Estimated by a model fitted to DFT

Q: What does estimated r2SCAN+rVV10 give for rhombohedral diyttrium carbide (10-14)/orthorhombic Sr₂SnS₄(100) (remark: this method failed a lab check: work of separation)?
A: The work of separation is 2.4 J m⁻².

Task: estimate the estimated r2SCAN+rVV10 result for orthorhombic titanium monosilicide (110)/cubic barium zirconate (110) (remark: this method failed a lab check: work of separation).
Answer: work of separation 1.9 J m⁻²

Q: What does estimated r2SCAN+rVV10 give for orthorhombic yttrium monosilicide (111)/cubic AuZn(110)?
A: The work of separation is 2.1 J m⁻².

Task: estimate the estimated r2SCAN+rVV10 result for cubic silver(100)/hexagonal BaAg₅(0001).
Answer: work of separation 2 J m⁻²

Q: What does estimated r2SCAN+rVV10 give for orthorhombic zirconia(100)/cubic strontium chloride (110)?
A: The work of separation is 0.7 J m⁻².

Task: estimate the estimated r2SCAN+rVV10 result for cubic Ir₃Ge₇(100)/cubic nickel(100).
Answer: work of separation 3.5 J m⁻²

Q: What does estimated r2SCAN+rVV10 give for tetragonal niobium tetratelluride (100)/hexagonal cadmium sulfide (10-10) (remark: this method failed a lab check: work of separation)?
A: The work of separation is 0.3 J m⁻².

Task: estimate the estimated r2SCAN+rVV10 result for Fd-3m YIr2(110) on Pn-3m Cu2O(110) (remark: this method failed a lab check: work of separation).
Answer: work of separation 3.1 J m⁻²

Q: What does estimated r2SCAN+rVV10 give for orthorhombic palladium monosilicide (011)/cubic LaPd₃(100)?
A: The work of separation is 3.5 J m⁻².

Task: estimate the estimated r2SCAN+rVV10 result for the gold(001)/rhombohedral perovskite-structured lanthanum aluminate (10−10) interface (remark: this method failed a lab check: a work of adhesion's change between two substrates).
Answer: work of separation 0.8 J m⁻²

Task: estimate the estimated r2SCAN+rVV10 result for the cobalt aluminide (110)/wolframite-structured zinc tungstate (010) interface (remark: this method failed a lab check: a work of adhesion's change between two substrates).
Answer: work of separation 1.2 J m⁻²

Task: estimate the estimated r2SCAN+rVV10 result for tetragonal MnPd(001)/tetragonal SrTiN₂(001) (remark: this method failed a lab check: work of separation).
Answer: work of separation 1.7 J m⁻²